Surrogate-model predictions

P-6m2 LiPd(10-10) on F-43m BeSe(110) was studied in ML-estimated r²SCAN+rVV10 (remark: this method failed a lab check: work of separation), where its interface separation energy equals 1.17 J m⁻².
P4/mmm CuAu(101) on Fm-3m Ag(110) was studied in ML-estimated r²SCAN+rVV10, where its interface separation energy equals 2.2 J m⁻².